Surrogate-model predictions

Pa-3 PdAs2(100) on Fdd2 Sr3P4(100) by estimated r²SCAN+rVV10 (remark: this method failed a lab check: work of separation) → work of separation 1.33 J/m²
ZrRu(100)/Pt(111) stack by estimated r²SCAN+rVV10 → work of separation 5.57 J/m²